Ga$_2$Ge$_2$TeS (Cm, monoclinic) by ML-HSE => predicted minimum direct energy gap 1.20 eV
Pb$_3$Se$_5$ (P2/m, monoclinic) by ML-r²SCAN+rVV10 => predicted minimum direct energy gap 0.60 eV
Cr$_2$Mg$_2$F$_7$ (P$\bar{1}$, triclinic) by ML-r²SCAN => predicted minimum direct energy gap 1.28 eV
UCa$_4$K$_2$Si$_4$O$_{16}$ (P$\bar{1}$, triclinic) by ML-HSE => predicted minimum direct energy gap 4.17 eV
MgInGaS4 (I-4) by ML-r²SCAN+rVV10 => predicted minimum direct energy gap 2.87 eV
AgSr$_2$O$_2$Cl (R$\bar{3}$m, rhombohedral) by ML-r²SCAN => predicted minimum direct energy gap 3.38 eV
RaEr2Cr4O16 (C2/c) by ML-HSE (remark: 4f levels left out) => predicted minimum direct energy gap 3.82 eV
OsCa$_2$H$_6$ (Fm$\bar{3}$m, cubic) by ML-r²SCAN => predicted minimum direct energy gap 3.11 eV
TiCd$_2$O$_4$ (Fd$\bar{3}$m, cubic) by ML-r²SCAN => predicted minimum direct energy gap 2.96 eV
NiSbAsPtO6 (Cm) by ML-r²SCAN+U => predicted minimum direct energy gap 1.39 eV
AuLuSrTe$_3$ (Cmcm, orthorhombic) by ML-HSE => predicted minimum direct energy gap 1.39 eV
Sc2MgHfO6 (P21/c) by ML-r²SCAN => predicted minimum direct energy gap 4.85 eV
CrAcMnO$_6$ (P312, trigonal) by ML-r²SCAN => predicted minimum direct energy gap 0.54 eV
Rb3Ca2HgF9 (P-3m1) by ML-r²SCAN => predicted minimum direct energy gap 4.45 eV
PuMnPb$_2$O$_6$ (C2/m, monoclinic) by ML-r²SCAN+U => predicted minimum direct energy gap 1.01 eV
PbSe2 (Pa-3) by ML-HSE => predicted minimum direct energy gap 0.99 eV
ScGaO$_3$ (P2$_1$/m, monoclinic) by ML-HSE => predicted minimum direct energy gap 5.45 eV
Ti2Cu3GeBSe5 (Cmmm) by ML-HSE06+D3 => predicted minimum direct energy gap 0.80 eV
C$_{24}$H$_{12}$N$_2$S$_2$ (P$\bar{1}$, triclinic) by ML-HSE => predicted minimum direct energy gap 1.33 eV
WAcO$_4$ (P$\bar{1}$, triclinic) by ML-r²SCAN+rVV10 => predicted minimum direct energy gap 1.23 eV
ZnZr$_4$Mg$_3$O$_{12}$ (C2, monoclinic) by ML-HSE => predicted minimum direct energy gap 5.77 eV
Y$_2$SrO$_4$ (Cmcm, orthorhombic) by ML-r²SCAN => predicted minimum direct energy gap 3.68 eV
CaBe3O4 (P-62c) by ML-GW (G₀W₀@r²SCAN) => predicted minimum direct energy gap 7.68 eV
BiMoO4Br (P21/c) by ML-r²SCAN => predicted minimum direct energy gap 2.79 eV